hexagonal Hf5Al3N(10-10)/hexagonal NbSe2(0001) | ML-r2SCAN+rVV10 (remark: this method failed a lab check) | work of separation: 2.02 J/m²
tetragonal Hf3Te2(001)/trigonal SrMg2Sb2(10-11) | ML-r2SCAN+rVV10 (remark: this method failed a lab check) | work of separation: 0.37 J/m²
Fm-3m Ba2MgWO6(100) on P63/mmc Nb2AlC(0001) | ML-r2SCAN+rVV10 (remark: this method failed a lab check) | work of separation: 2.74 J/m²
orthorhombic PtF4(010)/B3 AlSb(100), lattice match 2 | ML-r2SCAN+rVV10 (remark: this method failed a lab check) | work of separation: 4.15 J/m²
α-Co2Si(001)/tetragonal ZnGa2Se4(100) | ML-r2SCAN+rVV10 (remark: this method failed a lab check) | work of separation: 1.43 J/m²
orthorhombic CaAg(111)/hexagonal Hf3Al3C5(0001) | ML-r2SCAN+rVV10 (remark: this method failed a lab check) | work of separation: 1.96 J/m²
rhombohedral Zr3O(0001)/rhombohedral ZnTiO3(0001) | ML-r2SCAN+rVV10 (remark: this method failed a lab check) | work of separation: 2.84 J/m²
Pm-3m YZn(100) on P-6m2 NbN(10-11) | ML-r2SCAN+rVV10 (remark: this method failed a lab check) | work of separation: 3.41 J/m²
cubic VN(100)/hexagonal ZnS(10-10) [4H polytype] | ML-r2SCAN+rVV10 (remark: this method failed a lab check) | work of separation: 0.72 J/m²
P-3m1 ZrS2(0001) on P42/mnm TiO2(101), fit 2 | ML-r2SCAN+rVV10 (remark: this method failed a lab check) | work of separation: 0.39 J/m²
fluorite-type RaF2(110)/monoclinic La2SiO5(100) | ML-r2SCAN+rVV10 (remark: this method failed a lab check) | work of separation: 0.94 J/m²
hexagonal Nb2AlC(0001)/cubic Co2MnGa(100) | ML-r2SCAN+rVV10 (remark: this method failed a lab check) | work of separation: 5.42 J/m²
cubic TiN(100)/cubic BaSnO3(110) | ML-r2SCAN+rVV10 (remark: this method failed a lab check) | work of separation: 1.84 J/m²
fcc Ni(110)/monoclinic V2O5(001) | ML-r2SCAN+rVV10 (remark: this method failed a lab check) | work of separation: 1.82 J/m²
Fm-3m Ir2P(110) on Pbam Y4C5(100) | ML-r2SCAN+rVV10 (remark: this method failed a lab check) | work of separation: 2.74 J/m²
cubic ZnSe(100)/monoclinic MgV2O6(001) | ML-r2SCAN+rVV10 (remark: this method failed a lab check) | work of separation: 0.53 J/m²
I41/a BaMoO4(001) on Pnma PdSi(011) | ML-r2SCAN+rVV10 (remark: this method failed a lab check) | work of separation: 1.01 J/m²
monoclinic Nb2Se3(10-1)/CaCu5-type YCo5(0001) | ML-r2SCAN+rVV10 (remark: this method failed a lab check) | work of separation: 1.88 J/m²
P63/mmc MnAs(10-10) on P-3m1 Hf2N2S(0001) | ML-r2SCAN+rVV10 (remark: this method failed a lab check) | work of separation: 0.72 J/m²
rhombohedral LiPb(10-11)/rhombohedral In6WO12(12-3-1) | ML-r2SCAN+rVV10 (remark: this method failed a lab check) | work of separation: 1.71 J/m²
hexagonal NdGa2(10-12)/hexagonal MoTe2(0001) | ML-r2SCAN+rVV10 (remark: this method failed a lab check) | work of separation: 0.93 J/m²
hexagonal WC(10-10)/tetragonal Ta2B(001) | ML-r2SCAN+rVV10 (remark: this method failed a lab check) | work of separation: 6.42 J/m²
Fm-3m ZrO2(110) on Fm-3m LuS(100) | ML-r2SCAN+rVV10 (remark: this method failed a lab check) | work of separation: 1.76 J/m²
face-centered cubic Pt(110)/tetragonal Sr2Nb5O9(001) | ML-r2SCAN+rVV10 (remark: this method failed a lab check) | work of separation: 2.54 J/m²
orthorhombic PdGe(011)/rhombohedral BaTiF6(11-20) | ML-r2SCAN+rVV10 (remark: this method failed a lab check) | work of separation: 0.26 J/m²
R-3c Ga2O3(10-11) on Fm-3m Ir(100) | ML-r2SCAN+rVV10 (remark: this method failed a lab check) | work of separation: 2.39 J/m²
tetragonal Ta2Si(101)/TiSi2(111) [Fddd] | ML-r2SCAN+rVV10 (remark: this method failed a lab check) | work of separation: 3.69 J/m²
cubic Xe(111)/cubic Si(100), lattice match 3 | ML-r2SCAN+rVV10 (remark: this method failed a lab check) | work of separation: 0.17 J/m²
tetragonal Ni2B(101)/cubic ZnS(110) | ML-r2SCAN+rVV10 (remark: this method failed a lab check) | work of separation: 1.65 J/m²
FeB-type TiB(101)/cubic BaF2(111) | ML-r2SCAN+rVV10 (remark: this method failed a lab check) | work of separation: 1.06 J/m²
Fm-3m NaCl(100) on Pnma GeS(001), fit 4 | ML-r2SCAN+rVV10 (remark: this method failed a lab check) | work of separation: 0.20 J/m²
I-42d CuBSe2(101) on I-42d AgGaS2(110) | ML-r2SCAN+rVV10 (remark: this method failed a lab check) | work of separation: 0.80 J/m²